Output of a DFT surrogate for known or invented materials (not simulated directly):

Calculations on Ir(111) on NiGe(011) (MnP structure) with ML-r2SCAN+rVV10 (remark: this method failed a lab check) yield a contact angle of 85 deg. With ML-r2SCAN+rVV10, we obtain for Ni(001) on VC(110) (rock salt structure) (remark: this method failed a lab check) a contact angle of 45 deg. With ML-r2SCAN+rVV10, we obtain for Fe(110)/anti-CdI2-type Nb2C(01−11) (remark: this method failed a lab check) a contact angle of 65 deg. Calculations on Ru(0001)/fluorite-type CdF2(110) with ML-r2SCAN+rVV10 (remark: this method failed a lab check) yield a contact angle of 126 deg. Calculations on Sb(0001)/fluorite-type NiSi2(110) with ML-r2SCAN+rVV10 (remark: this method failed a lab check) yield a contact angle of 1 deg. With ML-r2SCAN+rVV10, we obtain for W(110)/Ta-terminated CuAl2-type Ta2B(001) (remark: this method failed a lab check) a contact angle of 61 deg. With ML-r2SCAN+rVV10, we obtain for Al(111) on TaC(110) (rock salt structure) (remark: this method failed a lab check) a contact angle of 0 deg. Calculations on Al3Sc(111) on Nb2C(01−11) (anti-CdI2 structure) with ML-r2SCAN+rVV10 (remark: this method failed a lab check) yield a contact angle of 8 deg. Calculations on CoAl(110)/rock salt-type KCl(110) with ML-r2SCAN+rVV10 (remark: this method failed a lab check) yield a contact angle of 149 deg. Calculations on Ni(111)/orthorhombic perovskite-type YAlO3(001) with ML-r2SCAN+rVV10 (remark: this method failed a lab check) yield a contact angle of 110 deg. With ML-r2SCAN+rVV10, we obtain for Ru(0001) on LaScO3(010) (orthorhombic perovskite structure) (remark: this method failed a lab check) a contact angle of 123 deg. With ML-r2SCAN+rVV10, we obtain for Ta(110)/rhenium diboride-type ReB2(10−10) (remark: this method failed a lab check) a contact angle of 18 deg. With ML-r2SCAN+rVV10, we obtain for Pt3Sn(111)/anti-CdI2-type Ta2C(01−12) (remark: this method failed a lab check) a contact angle of 2 deg. With ML-r2SCAN+rVV10, we obtain for Sb(0001)/rutile-type IrO2(100) (remark: this method failed a lab check) a contact angle of 0 deg. Calculations on Y(0001)/BaO-terminated cubic perovskite-type BaZrO3(001) with ML-r2SCAN+rVV10 (remark: this method failed a lab check) yield a contact angle of 86 deg. Calculations on Ni(111)/B-terminated aluminium diboride-type NbB2(0001) with ML-r2SCAN+rVV10 (remark: this method failed a lab check) yield a contact angle of 36 deg.